Machine-learning estimates for possibly hypothetical materials (not calculations).

ML-r2SCAN+rVV10 predicts that Zr0.89Al0.11O0.952N0.662 glass (remark: a learned potential made the glass) has an energy of formation ΔEf of -2.75 eV/atom.
ML-r2SCAN+rVV10 predicts that amorphous Sn94Al6 oxynitride with 60% N (remark: a learned potential made the glass) has an energy of formation ΔEf of -0.77 eV/atom.
ML-r2SCAN+rVV10 gives amorphous Zr61Hf32B7 oxide (remark: a learned potential made the glass) an energy of formation ΔEf of -3.62 eV/atom.
ML-r2SCAN+rVV10 gives amorphous Ta60Ca24Nb16 oxide (remark: a learned potential made the glass) an energy of formation ΔEf of -3.10 eV/atom.
ML-r2SCAN+rVV10 predicts that amorphous Si48Zr29La23 oxide (remark: a learned potential made the glass) has an energy of formation ΔEf of -3.36 eV/atom.
ML-r2SCAN+rVV10 predicts that amorphous Si62Al31N7 oxynitride with 52% N (remark: a learned potential made the glass) has an energy of formation ΔEf of -1.92 eV/atom.
ML-r2SCAN+rVV10 gives amorphous Si47Ni46B7 oxide (remark: a learned potential made the glass) an energy of formation ΔEf of -2.49 eV/atom.
ML-r2SCAN+rVV10 gives amorphous Si64Al22B14 oxynitride with 10% N (remark: a learned potential made the glass) an energy of formation ΔEf of -2.71 eV/atom.
ML-r2SCAN+rVV10 gives Sb27Ge44Ga8Se21 glass (remark: a learned potential made the glass) an energy of formation ΔEf of -0.01 eV/atom.
ML-r2SCAN+rVV10 gives 68.8Al2O3–14.7La2O3–16.5SrO glass (mol%) (remark: a learned potential made the glass) an energy of formation ΔEf of -3.34 eV/atom.
ML-r2SCAN+rVV10 predicts that 51.8Bi2O3–23.7Ta2O5–24.6MgO glass (mol%) (remark: a learned potential made the glass) has an energy of formation ΔEf of -2.10 eV/atom.
ML-r2SCAN+rVV10 gives amorphous Si60Ca32Y8 oxynitride with 17% N (remark: a learned potential made the glass) an energy of formation ΔEf of -2.87 eV/atom.
ML-r2SCAN gives glassy Co33Fe43B24 (remark: a learned potential made the glass) an energy of formation ΔEf of -0.01 eV/atom.
ML-r2SCAN+rVV10 predicts that Al0.53Ge0.47O0.96N0.517 glass (remark: a learned potential made the glass) has an energy of formation ΔEf of -1.87 eV/atom.
ML-r2SCAN+rVV10 predicts that amorphous B56Al31Sr13 oxide (remark: a learned potential made the glass) has an energy of formation ΔEf of -2.88 eV/atom.
ML-r2SCAN+rVV10 predicts that amorphous Mo70P21B9 oxide (remark: a learned potential made the glass) has an energy of formation ΔEf of -2.27 eV/atom.